PdCoO₂ on an AlN (101̄0) substrate / ML-r2SCAN meta-GGA / interface energy E_int -1.8 J m-2
V₃Pt on a BeTe (001) substrate / ML-r2SCAN meta-GGA / interface energy E_int 1.4 J m-2
TiGe₂ on a GaP (001) substrate / ML-r2SCAN meta-GGA / interface energy E_int 0.8 J m-2
Ru2Si on InAlP2(001) / ML-r2SCAN meta-GGA / interface energy E_int 0.7 J m-2